formula  space group  case  method  remark  result
ML TiS3 on an AuAl2(111) electrode  -  -  ML-r²SCAN+rVV10  -  unrelaxed separation energy per unit area 1.7 J m-2
P63/mmc GaS(0001) on Fm-3m NaF(100)  -  -  ML-r²SCAN+rVV10 with HSE06 band edges  -  valence band offset ΔEv (positive if lower in NaF) 2.5 eV
Cu(001)/TeO2(100) interface  -  -  ML-r²SCAN+rVV10 with HSE06 band edges  -  electron injection barrier 1.7 eV
(114)-oriented triclinic PdY4O7 surface  P-1, #2  -  ML-r2SCAN  -  γ_surf 1.1 J m-2
PbSe(100) grown on GeSe(001)  -  -  ML-r²SCAN+rVV10 with HSE06 band edges  -  valence band offset ΔEv (positive if lower in GeSe) 0.2 eV
(10-13)-oriented trigonal Rh3InMgCa surface  P3m1, #156  -  ML-r2SCAN  -  γ_surf 1.4 J m-2
orthorhombic CdHg2Te2Se  Cmc2_1, #36  Au_i defect  an ML model of the study of a defect (r²SCAN+rVV10, against HSE06's band edges)  further charges may be stable  defect formation energy E_f (EF at midgap, most favorable chemical potentials) 0.6 eV
(130)-oriented orthorhombic La2Ba2O5 surface  Cmcm, #63  -  ML-r2SCAN  -  γ_surf 0.6 J m-2
(11-1)-oriented monoclinic TiSrO3 surface  P2_1/m, #11  from the bulk band edges  ML-HSE06  -  VBM depth below vacuum 7.2 eV
CuBSe2(103) covered by Li2Se(110)  -  -  ML-r²SCAN+rVV10  this method failed a lab check  W_sep 0.7 J m-2
(101)-oriented tetragonal SeMoSi4 surface  P4/mmm, #123  -  ML-PBEsol  -  vacuum work function 4.8 eV
monoclinic (NH3OH)2TiF6·2H2O  P2_1/c, #14  -  ML-HSE06  -  estimated band-gap energy 5.7 eV
tetragonal CsBrCl  I4/mmm, #139  -  ML-r²SCAN+rVV10  -  estimated band-gap energy 2.7 eV
tetragonal Li5AuSe8  P-42m, #111  -  ML-r²SCAN+rVV10  -  hole effective mass mp* 1.6 m_e
ErLaSn  F-43m  (100) surface  ML-r2SCAN  -  γ_surf 0.8 J m-2
cubic AlCe7  Fm-3m, #225  -  ML-r2SCAN  -  estimated band-gap energy 0.0 eV
melt-quenched amorphous Si–As–Sb–Te–S (12 at.% Si, 15 at.% As, 20 at.% Sb, 25 at.% Te and 28 at.% S)  -  -  an ML model of a learned potential  -  mass density ρm 4.2 g/cm3
orthorhombic V2Ga4S9  Fddd, #70  -  ML-r2SCAN  -  estimated band-gap energy 0.3 eV
MgCN2(01-12) grown on Cu2CdGeTe4(001)  -  -  ML-r²SCAN+rVV10 with HSE06 band edges  -  valence band offset ΔEv (positive if lower in Cu2CdGeTe4) -1.9 eV
Be3W on an a-ZrO2 substrate, with 7 interfacial O atoms per nm²  -  -  ML-r2SCAN  a learned potential made the glass; this method failed a lab check  eWF 3.8 eV
(102)-oriented orthorhombic KRbO surface  Pnma, #62  from the bulk band edges  ML-r2SCAN  -  VBM depth below vacuum 1.9 eV
crystalline Zr3LaN4 on an a-HfO2 substrate, with 4.5 interfacial O atoms per nm²  -  -  ML-r2SCAN  a learned potential made the glass; this method failed a lab check  eWF 4.0 eV
triclinic Ag2Na2Ba15Rb11Sb12P5  P-1, #2  Va_Ag⁰ defect, Ag-rich chemical potentials  ML-r²SCAN+rVV10  -  formation enthalpy 0.8 eV
melt-quenched amorphous Si0.73Y0.19B0.08Ox  -  -  ML-r²SCAN with HSE06's shift  a learned potential made the glass; this method failed a lab check  estimated optical band gap (Tauc) 6.7 eV